Estimates, from a fitted model

Columns: ML-estimated band gap [eV]; ML-estimated bulk modulus B [GPa]
Sr₂.₈Ca₀.₂Ti₂Cu₂Se₂O₅: 1.70 90
BaSm₂MnO₅ (barium samarium manganese oxide): 2.52 118
Zn2Mo2.1W0.9O8: 1.73 169
K₄Ag₉(SbSe₃)₄: 1.60 23.2
KFe1.95Mn0.05BiO5: 1.79 86
Ba5Ta2Ga2HgO14: 3.75 140
Zn2Ag2S3: 2.09 61
FeH12O2Cl3N2: 3.55 22.6
Ag₂CdGe₀.₉₈Si₀.₀₂S₄ (Pna2₁): 2.31 57
Bi2SI0.8Br1.2O11: 3.77 41.5
CdSe0.6Te0.4: 1.42 48.3
NdGaS₃ (neodymium gallium sulfide): 2.34 75
La₃GaO₆ (lanthanum gallium oxide): 5.09 125
CsSmSnSe₄ (cesium samarium tin selenide): 1.97 20.0
Cs₂Te₂FBr₅ (Pm-3m): 1.95 12.6
KZn₂BiBr₂O₃: 3.79 28.7
Ca2Mg0.85Cd0.15Si2O7: 6.61 102
SrSn₀.₉Al₀.₁O₃ (strontium tin aluminum oxide): 4.35 167
ZnIn₅AgTe₉ (zinc indium silver telluride): 0.84 29.9
Tl₀.₈₇In₀.₈Sn₀.₁₃Se₂ (thallium indium tin selenide): 1.74 24.3
CsV2I3O13: 2.27 29.9
K₃NaSn₃S₈ (potassium sodium tin sulfide): 2.70 19.7
SrLi₀.₆Na₁.₄Ta₂O₇: 3.91 111
Sm₃CBr₅ (P-1): 0.82 27.2
Cd₃MoN₄ (cadmium molybdenum nitride): 1.89 121
CuAuSe₃.₉₂Te₀.₀₈: 0.56 42.0
CsSmTe₂ (cesium samarium telluride): 2.24 27.7
In₁.₆Cu₁.₆Se₁.₄ (indium copper selenide): 0.88 54
S₄SiSrZn: 4.14 44.9
Al(IO₃)₃: 4.26 37.1
MnAsS (Pca21): 1.21 60
PSO: 4.23 13.6